amorphous Si86B14 oxynitride with 54% N / ML-r2SCAN with HSE06's shift (remark: a learned potential made the glass; this method failed a lab check) / estimated Tauc gap: 4.97 eV
amorphous Ge–Si–Se (12 at.% Ge, 15 at.% Si and 73 at.% Se) / ML-r2SCAN with HSE06's shift (remark: a learned potential made the glass; this method failed a lab check) / estimated Tauc gap: 1.80 eV